# Approximate values from a learned model for possibly hypothetical materials

compound & symmetry & method & remark & result \\
\hline
SrNdMnTaO6 & P21 & ML-r2SCAN+U & 4f moments left out & maximum on-site magnetic moment 4 μ_B \\
AlCdFe$_2$Bi$_4$Sb$_4$Se$_5$ & P1 & ML-HSE06 & - & net magnetic moment μ 0.00 Bohr magnetons per atom \\
NaMg$_2$InTe$_4$ & I-42m & ML-r2SCAN + spin-orbit coupling & - & valence-band spin-splitting coefficient α 0.161 eV Å \\
C$_{22}$H$_{29}$AlO$_4$ & P1 & ML-r2SCAN & - & r²SCAN energy gap without spin-orbit interaction 3.2 eV \\
MnGaBe & Pnma & ML-r2SCAN & - & volume per atom 12 Å3/atom \\
YLa2InO6 & P21/c & ML-r2SCAN shifted to the HSE06 gap + spin-orbit coupling & - & energy at which direct absorption first reaches 10 per micrometre 6.0 eV \\
Sr3(AsO4)2 & R-3m & ML-r2SCAN & - & F$_{vib}$ including zero-point energy at 50 K 64 meV/atom \\
Ba$_2$Ca$_3$YZn$_5$ & P-6m2 & ML-r2SCAN & - & ε$_2$ at 1 eV excluding the intraband (Drude) term 32 \\
Ibam Ba2ZnAs2(010) on Pnma CaMnO3(010) & - & ML-r2SCAN+rVV10 & - & interface dipole (ID) -3.4 eV \\
K$_3$CuSe$_2$ & R-3c & ML-r2SCAN+rVV10 shifted to the HSE06 gap & - & estimated optical absorption onset relative to E$_g$ 0.75 eV \\
Li4YURh4S12 & P-1 & ML-r2SCAN & - & DOS effective mass m*$_{DOS}$ (holes) 6 m_0 \\
CsRbCa2P2 & P4mm & ML-r2SCAN+rVV10 & - & energy separation between the two highest valence bands 0.00 eV \\